Estimated by a model fitted to DFT

Within ML-r2SCAN meta-GGA, C-vacancy-assisted migration of C-site In in 4H-SiC (q=+1) is found to have a migration barrier of 6.49 eV. Within ML-estimated r2SCAN meta-GGA, diffusion of interstitial Ar in ordered ferroelectric HfZrO4 (q=0) is found to have a migration barrier of 1.54 eV. O-vacancy-assisted migration of O-site Se in zircon-type HfSiO4 (q=0) was studied in ML-r2SCAN meta-GGA, where its migration barrier equals 4.07 eV. Within ML-predicted r2SCAN meta-GGA, diffusion of interstitial Y in rutile SnO2 (q=+3) is found to have a migration barrier of 1.12 eV. Within ML-r2SCAN meta-GGA, Zr-vacancy-assisted migration of Zr-site Ca in monoclinic ZrO2 (q=-6) is found to have a migration barrier of 2.47 eV. Within surrogate HSE06 hybrid DFT, diffusion of interstitial Cr in Si (q=+2) is found to have a migration barrier of 0.93 eV. Diffusion of interstitial S in rhombohedral LaAlO3 (q=0) was studied in ML-predicted r2SCAN meta-GGA, where its migration barrier equals 1.15 eV. Ru-vacancy-assisted migration of Ru-site B in Ru was studied in ML-predicted r2SCAN meta-GGA, where its migration barrier equals 1.59 eV. Diffusion of interstitial Mn in ZnSe (q=0) was studied in surrogate r2SCAN meta-GGA, where its migration barrier equals 0.42 eV. Within surrogate HSE06 hybrid DFT, diffusion of interstitial Pd in AlN (q=+2) is found to have a migration barrier of 1.5 eV. Within ML-r2SCAN meta-GGA, diffusion of interstitial O in AlAs (q=0) is found to have a migration barrier of 2.1 eV. Diffusion of interstitial Ag in GaN (q=+2) was studied in estimated r2SCAN meta-GGA, where its migration barrier equals 0.8 eV. Diffusion of interstitial Cr in bulk 2H-WS2 (q=+3) was studied in ML-estimated r2SCAN meta-GGA, where its migration barrier equals 1.28 eV. Within ML-estimated r2SCAN meta-GGA, diffusion of interstitial Pd in rutile GeO2 (q=0) is found to have a migration barrier of 0.38 eV. Within ML-r2SCAN meta-GGA, F migration by the interstitial mechanism in Al2O3 (C2/m) (θ-phase, charge +1) is found to have a migration barrier of 1.39 eV. Within surrogate HSE06 hybrid DFT, S migration by the interstitial mechanism in CaF2 (Fm-3m) (fluorite-type, charge -2) is found to have a migration barrier of 0.86 eV. Within surrogate HSE06 hybrid DFT, Al migration by the interstitial mechanism in SrTiO3 (I4/mcm) (tetragonal, charge +3) is found to have a migration barrier of 0.93 eV. Within ML-predicted HSE06 hybrid DFT, Ga-vacancy-assisted migration of Ga-site Si in GaP (q=-2) is found to have a migration barrier of 2.73 eV. Within surrogate r2SCAN meta-GGA, Fe migration by the vacancy mechanism in MgO (Fm-3m) (rock-salt, on Mg's site, paired with a vacancy of Mg, charge -1) is found to have a migration barrier of 2.18 eV. B-vacancy-assisted migration of B-site Re in zinc-blende BN (q=+1) was studied in ML-r2SCAN meta-GGA, where its migration barrier equals 4.44 eV. As migration by the vacancy mechanism in ZnTe (F-43m) (zinc-blende, on Te's site, paired with a vacancy of Te, charge -1) was studied in ML-estimated HSE06 hybrid DFT, where its migration barrier equals 2.06 eV. Within surrogate HSE06 hybrid DFT, diffusion of interstitial Y in cuprite Cu2O (q=+3) is found to have a migration barrier of 0.68 eV. Diffusion of interstitial Cr in β-Si3N4 (q=0) was studied in surrogate r2SCAN meta-GGA, where its migration barrier equals 0.46 eV. Diffusion of interstitial Ag in β-Ga2O3 (q=+2) was studied in surrogate r2SCAN meta-GGA, where its migration barrier equals 0.29 eV.